Output of a DFT surrogate for materials that may not exist (not calculations)

When HfTaGa6 (P4/mmm) is calculated with ML-r2SCAN meta-GGA, the largest intraband plasma frequency is 3.86 eV.
When orthorhombic RuCa3N3 (Cmcm, no. 63) is calculated with ML-r2SCAN meta-GGA, the largest intraband plasma frequency is 0.76 eV.
When trigonal La2Ca3 (P-3m1, no. 164) is calculated with ML-r2SCAN meta-GGA, the largest intraband plasma frequency is 1.97 eV.
We ran ML-r2SCAN meta-GGA on trigonal GaInV6Si (P-3m1, no. 164) and found that its largest intraband plasma frequency is 2.04 eV.
We ran ML-r2SCAN meta-GGA on hexagonal TiPtNd (P-62m, no. 189) and found that its largest intraband plasma frequency is 3.09 eV.
We ran ML-r2SCAN meta-GGA on orthorhombic NbSi (Cmcm, no. 63) and found that its largest intraband plasma frequency is 6.02 eV.
We ran ML-r2SCAN meta-GGA on tetragonal RhZrHf (I4mm, no. 107) and found that its largest intraband plasma frequency is 4.40 eV.
We ran ML-r2SCAN meta-GGA on tetragonal Sn4Al3AuBa2 (P-4m2, no. 115) and found that its largest intraband plasma frequency is 5.68 eV.
We ran ML-r2SCAN meta-GGA on tetragonal Rh3MgLa2Te4 (P-4m2, no. 115) and found that its largest intraband plasma frequency is 3.55 eV.
We ran ML-r2SCAN meta-GGA on tetragonal AgPd9B2 (P4/mmm, no. 123) and found that its largest intraband plasma frequency is 4.59 eV.
We ran ML-r2SCAN meta-GGA on Ce7Ir3 (P63mc) and found that its largest intraband plasma frequency is 1.38 eV.
We ran ML-r2SCAN meta-GGA on monoclinic SnZnAu2Sr (C2/m, no. 12) and found that its largest intraband plasma frequency is 5.41 eV.
We ran ML-r2SCAN meta-GGA on tetragonal Sn9Y2Sr (P4/mmm, no. 123) and found that its largest intraband plasma frequency is 6.45 eV.
We ran ML-r2SCAN meta-GGA on monoclinic Al2Ga7Zn2 (C2/m, no. 12) and found that its largest intraband plasma frequency is 7.82 eV.
When orthorhombic SnIr2Nb5 (Pbam, no. 55) is calculated with ML-r2SCAN meta-GGA, the largest intraband plasma frequency is 3.16 eV.
We ran ML-r2SCAN meta-GGA on monoclinic Zn6Pd2V (C2/m, no. 12) and found that its largest intraband plasma frequency is 4.22 eV.